Estimates for ideal, clean interfaces

Fm-3m Ag(100) on P-3m1 Ge2As2Te5(0001) by ML-predicted r2SCAN+rVV10 (remark: this method failed a lab check: work of separation) → interfacial work of separation 1 J/m²
I4/m Ti5Se4(100) on I4/mcm Ir3Si(101) by ML-predicted r2SCAN+rVV10 → interfacial work of separation 2.25 J/m²
Fd-3m NdMg2(100) on F-43m AlSb(110) by ML-predicted r2SCAN+rVV10 (remark: this method failed a lab check: work of separation) → interfacial work of separation 1.61 J/m²
Pm-3m NiAl(110) on Pnnm FeP2(101) by ML-predicted r2SCAN+rVV10 (remark: this method failed a lab check: work of separation) → interfacial work of separation 3.13 J/m²
P-3m1 ZrTe2(0001) on R-3 Mo3Te4(01-12) by ML-predicted r2SCAN+rVV10 → interfacial work of separation 0.21 J/m²
Imm2 Cu2GeTe3(010) on Fm-3m SrF2(110) by ML-predicted r2SCAN+rVV10 (remark: this method failed a lab check: work of separation) → interfacial work of separation 0.43 J/m²
Cmcm AgCuS(010) on P4/nmm PrOBr(001) by ML-predicted r2SCAN+rVV10 → interfacial work of separation 0.39 J/m²
Fm-3m Co2MnSn(100) on Fm-3m ThN(100) by ML-predicted r2SCAN+rVV10 → interfacial work of separation 3.37 J/m²
I4/mmm NbPd3(001) on F-43m CuI(110) by ML-predicted r2SCAN+rVV10 (remark: this method failed a lab check: work of separation) → interfacial work of separation 1.6 J/m²
I41/amd Sn(101) on I4/mcm CoSn2(110) by ML-predicted r2SCAN+rVV10 → interfacial work of separation 1.6 J/m²
P63/mcm Ta5N6(0001) on P63mc BeO(0001)A by ML-predicted r2SCAN+rVV10 (remark: this method failed a lab check: work of separation) → interfacial work of separation 4.11 J/m²
Fm-3m ScSe(100) on C2/m TaAs2(10-1) by ML-predicted r2SCAN+rVV10 → interfacial work of separation 1.4 J/m²
Fm-3m Al(110) on Fm-3m LaBi(100) by ML-predicted r2SCAN+rVV10 → interfacial work of separation 1.04 J/m²
Fm-3m Au(110) on R-3m PdCoO2(0001) by ML-predicted r2SCAN+rVV10 → interfacial work of separation 3.24 J/m²
P3121 Te(10-10) on Fm-3m SrO(100) by ML-predicted r2SCAN+rVV10 → interfacial work of separation 0.41 J/m²
Cmcm BaPd(010) on Fm-3m Rb2SnCl6(100) by ML-predicted r2SCAN+rVV10 (remark: this method failed a lab check: work of separation) → interfacial work of separation 1.03 J/m²
I4/mmm In(101) on Cmce P(010) by ML-predicted r2SCAN+rVV10 (remark: this method failed a lab check: work of separation) → interfacial work of separation 0.54 J/m²
Fm-3m YB12(110) on Pbcn BiVO4(010) by ML-predicted r2SCAN+rVV10 (remark: this method failed a lab check: work of separation) → interfacial work of separation 2.17 J/m²
Fd-3m LiZn(111) on P63/m Nb3Te4(10-10) by ML-predicted r2SCAN+rVV10 → interfacial work of separation 1.22 J/m²
AgMg(110) coating on Al-terminated Nb2AlC(0001) by ML-predicted r2SCAN+rVV10 (remark: this method has passed no lab check, and failed one on pairs that react) → interfacial work of separation 2.45 J/m²
Fm-3m LuS(100) on P63/mmc GaSe(0001) by ML-predicted r2SCAN+rVV10 (remark: this method failed a lab check: work of separation) → interfacial work of separation 0.5 J/m²
P4/mbm Nb3B2(110) on P-6m2 WN(0001) by ML-predicted r2SCAN+rVV10 → interfacial work of separation 6.25 J/m²
P63/mmc Ti3Al(20-21) on Pm-3m NbRh3(100) by ML-predicted r2SCAN+rVV10 → interfacial work of separation 5.9 J/m²
I4/mmm HfH2(101) on P63/mmc Zr2InN(10-10) by ML-predicted r2SCAN+rVV10 → interfacial work of separation 1.37 J/m²